# Approximate values from a learned model for possibly hypothetical materials

Crystal	Theory	Remark	Barrier height ΦBn [eV]
CdS(110) (F-43m) contacted by SrNbO3(010) (Pnma)	ML-r²SCAN+rVV10 with HSE06 band edges	this method failed a lab check	-0.08
GeO2(10-11) (P3121) contacted by Nb2C(100) (Pnma)	ML-r²SCAN+rVV10 with HSE06 band edges	this method failed a lab check	0.38